Approximate values: calculated results with some random noise added.

Approximate HSE06 + spin-orbit coupling energy of segregation from the bulk for substitutional P on Si site 1 of plane 2, with 4 Si nearest neighbors, in sample 4 of an amorphous Hf$_{0.50}$Si$_{0.50}$ contact to Si: about -0.72 eV.
As for the N–Zr complex (N$_{\mathrm{O}}$–Zr$_{\mathrm{Sc}}$) in cubic scandium oxide, the E$_{bind}$ (positive = bound) for neutral defects with approximate hybrid DFT (HSE06) comes out at 4.00 eV.
The predicted metastable (-1/-2) defect level above the top of the valence band for Ga on Si's site next to interstitial Cu in alpha-quartz SiO2 (P3221) (remark: the host may rearrange around Ga_Si–Cu_i(-2)), using approximate hybrid DFT (HSE06), is 5.27 eV.
Within approximate DFT (r2SCAN), the most negative segregation energy for Au with N in solid solution (650 K) comes to about -0.70 eV.
What does approximate r²SCAN with HSE06 band edges give for the p-type Schottky barrier of RuB$_{2}$ on Ge (001) (remark: this method failed its lab check)? 0.04 eV.
The short answer is that the approximate hybrid DFT (HSE06) migration barrier in the (0 0 1) plane for Cr$_{\mathrm{i}}$ migration in tin monoxide (P4/nmm, tetragonal, 1+ charge state, unpaired electrons: 3) (remark: If the spin changes on the way, to 5 unpaired electrons, the barrier in r2SCAN could be as low as 1.24 eV; If the spin changes on the way, to 5 unpaired electrons, the barrier in HSE06 could be as low as 1.06 eV) is 1.88 eV.
Our approximate PBE0 estimate of the (0/-1) defect level above the top of the valence band for the Al–F complex (Al$_{\mathrm{Hf}}$–F$_{\mathrm{O}}$) in ordered Hf$_{0.5}$Zr$_{0.5}$O$_{2}$ (Pc, an ordered alloy) is about 5.3 eV.
In the case of Zr$_{2}$Ag on AlN (10$\bar{1}$0) (remark: this method failed its lab check), the n-type Schottky barrier from approximate r²SCAN with HSE06 band edges is about 2.5 eV.
At the approximate hybrid DFT (HSE06) level, the E$_{bind}$ (positive = bound) for neutral defects for Al on In's site next to N on O's site in bixbyite In2O3 (Ia-3) is 0.1 eV.
For the vacancy–O complex (Va$_{\mathrm{Ge}}$–O$_{\mathrm{i}}$) in alpha-germanium, we find the approximate hybrid DFT (HSE06) E$_{bind}$ (positive = bound) for neutral defects to be 1.83 eV.
Based on approximate DFT (r2SCAN), the interface segregation energy E$_{seg}$ with respect to bulk Ge for the Si$_{0.5}$Ge$_{0.5}$/Ge(001) heterojunction with H incorporated interstitially at the interface (0.78×10¹⁴ per cm²) (remark: the alloy is an ordered stand-in) is estimated at about -0.15 eV.
We report the approximate hybrid DFT (HSE06) (+1/0) defect level below the bottom of the conduction band for the P–vacancy complex (P$_{\mathrm{In}}$–Va$_{\mathrm{In}}$) in zinc-blende indium phosphide (remark: P_In–v_In(+1) can rearrange into a lower defect; P_In–v_In can rearrange into a lower defect) as 0.58 eV.
Turning to Mg migration by the vacancy mechanism in ZnSe (F-43m, zinc-blende, on Zn's site, paired with a vacancy of Zn, charge -2), the approximate DFT (r2SCAN) E$_{m}$ (3D) amounts to about 1.21 eV.
The approximate r²SCAN with hybrid band edges result for the ΔE$_{c}$ (barrier for electrons) of amorphous Ta0.6Sc0.4O2.1 on 4H-SiC (remark: a learned potential made the glass; this method failed a lab check: barrier for electrons) is about 0.8 eV.
Entry for the Si–Ti complex (Si$_{\mathrm{Hf}}$–Ti$_{\mathrm{Hf}}$) in polar orthorhombic hafnium oxide (Pca2$_{1}$) (remark: the host may rearrange around Si_Hf–Ti_Hf(+2)): approximate PBE0 (+2/+1) defect level above the top of the valence band = 0.87 eV.
We report the approximate PBE0 E$_{bind}$ (positive = bound) for (F$_{\mathrm{O}}$–Lu$_{\mathrm{Hf}}$)$^{×}$ formed from F$_{\mathrm{O}}^{•}$ + Lu$_{\mathrm{Hf}}$′ for the F–Lu complex (F$_{\mathrm{O}}$–Lu$_{\mathrm{Hf}}$) in monoclinic hafnium oxide (P2$_{1}$/c) as about 0.58 eV.
